These calculated values have been blurred a little, so none is exact

compound  symmetry  case  method  remark  transition level above valence band (+2/0) [eV]
HfO2  Pca21  nearest-neighbor pair of a Hf vacancy and Ti in place of one Hf atom  approximate HSE06  Ti_Hf–v_Hf(+2) can rearrange into a lower defect; the host may rearrange around Ti_Hf–v_Hf(+2); the host may rearrange around Ti_Hf–v_Hf(0); Ti_Hf–v_Hf can rearrange into a lower defect  0.66